{"compound": "(001)-oriented Ag5Si surface", "space_group": "No. 12", "method": "an ML model of the study of adsorption in HSE06 (starting from r²SCAN's structures)", "adsorption energy of CO by HSE06 [eV]": -0.14}
{"compound": "(112)-oriented BaSrAg surface", "space_group": "No. 107", "method": "ML-r2SCAN", "adsorption energy of Cl by r2SCAN [eV]": -3.13}
{"compound": "(10-14)-oriented HfTaN2 surface", "space_group": "No. 166", "method": "an ML model of the study of adsorption in HSE06 (starting from r²SCAN+rVV10's structures)", "adsorption energy of CO by HSE06 [eV]": -1.32}
{"compound": "(110)-oriented CaTa2Rh3 surface", "space_group": "No. 123", "method": "ML-r2SCAN", "adsorption energy of C by r2SCAN [eV]": 1.46}
{"compound": "PbCu", "space_group": "P4/nmm", "system": "(001) surface", "method": "ML-RPBE", "adsorption energy of H by RPBE [eV]": 0.52}
{"compound": "Mg3ZnO4", "space_group": "Cmmm", "system": "(021) surface", "method": "ML-RPBE", "adsorption energy of N by RPBE [eV]": 3.03}
{"compound": "(110)-oriented MgPd6Pt2 surface", "space_group": "No. 136", "method": "ML-RPBE", "adsorption energy of N by RPBE [eV]": 0.44}
{"compound": "SrCu3Te3", "space_group": "P63/m", "system": "(21-30) surface", "method": "ML-r2SCAN", "adsorption energy of CO by r2SCAN [eV]": -0.75}
{"compound": "(100)-oriented Y2Rh2Si surface", "space_group": "No. 15", "method": "an ML model of the study of adsorption in HSE06+D4 (starting from r²SCAN's structures)", "adsorption energy of H by HSE06+D4 [eV]": -0.78}
{"compound": "Ca2Ti6O13", "space_group": "C2/m", "system": "(100) surface", "method": "ML-RPBE", "adsorption energy of N by RPBE [eV]": -0.12}
{"compound": "(110)-oriented Mg2GeO4 surface", "space_group": "No. 122", "method": "ML-RPBE", "adsorption energy of N by RPBE [eV]": 2.48}
{"compound": "LaY3Bi4S12", "space_group": "Pnma", "system": "(011) surface", "method": "ML-r2SCAN", "adsorption energy of H by r2SCAN [eV]": 0.29}